These calculated values have been blurred a little, so none is exact

Calculations on the Be_{Ga}-V_{Ga} associate in β-Ga2O3 with approximate HSE06 (remark: Be_Ga–v_Ga can rearrange into a lower defect) yield a transition level above valence band (-2/-3) of 2.57 eV.
Calculations on the Y_{Hf}-Cu_{i} associate in baddeleyite-type HfO2 with approximate HSE06 yield a transition level above valence band (0/-2) of 5.25 eV.
With approximate HSE06, we obtain for As on Si's site next to Cl on C's site in 4H-SiC (P63mc) a transition level above valence band (+1/0) of 2.85 eV.
With approximate HSE06, we obtain for the C_{Ge}-V_{Ge} associate in diamond-cubic Ge a transition level above valence band (-1/-2) of 0.24 eV.
Calculations on Ga on Al's site next to La on Al's site in alpha-Al2O3 (R-3c) with approximate HSE06 yield a transition level above valence band (+1/0) of 0.38 eV.
Calculations on the La_{Ca}-V_{Ca} associate in CaF2 (Fm-3m, cubic) with approximate HSE06 (remark: the host may rearrange around La_Ca–v_Ca(+1)) yield a transition level above valence band (+1/0) of 1.98 eV.
Calculations on Mg on Ti's site next to Mg on Ti's site in rutile TiO2 (P42/mnm) with approximate HSE06 (remark: sensitive to the host's soft mode; the host may rearrange around Mg_Ti–Mg_Ti(0); Mg_Ti–Mg_Ti(-4) may not be converged) yield a transition level above valence band (0/-4) of 0.67 eV.
With approximate HSE06, we obtain for the P_{S}-P_{S} associate in 2H-MoS2 (remark: P_S–P_S(0) has its parts in two layers; P_S–P_S(-1) has its parts in two layers) a transition level above valence band (0/-1) of 0.14 eV.
Calculations on the C_{N}-V_{B} associate in hexagonal BN with approximate HSE06 (remark: C_N–v_B(-3) may not be converged; C_N–v_B can rearrange into a lower defect) yield a transition level above valence band (-2/-3) of 4.84 eV.
Calculations on the Ga_{As}-Se_{As} associate in zinc-blende AsGa with approximate HSE06 (remark: at or just beyond a band edge in HSE06) yield a transition level above valence band (+2/+1) of 0.32 eV.
Calculations on H_{i} in cubic SZn with approximate HSE06 yield a transition level above valence band (+1/-1) of 2.34 eV.
Calculations on the Au_{Si}-P_{Si} associate in Si-I with approximate HSE06 yield a transition level above valence band (0/-1) of 0.67 eV.
Calculations on the Cd_{Ga}-Mg_{Ga} associate in wurtzite GaN (P63mc, hexagonal) with approximate HSE06 yield a transition level above valence band (-1/-2) of 1.52 eV.
With approximate HSE06, we obtain for the Al_{Si}-B_{Si} associate in hafnon (HfO4Si) (remark: Al_Si–B_Si can rearrange into a lower defect) a transition level above valence band (0/-1) of 0.94 eV.
Calculations on N on O's site next to a vacancy of O in rutile SnO2 (P42/mnm) with approximate HSE06 (remark: at or just beyond a band edge in HSE06) yield a transition level above valence band (+1/-1) of 2.93 eV.
Calculations on a vacancy of O next to a vacancy of O in cubic Y2O3 (Ia-3) with approximate HSE06 yield a transition level above valence band (0/-1) of 5.49 eV.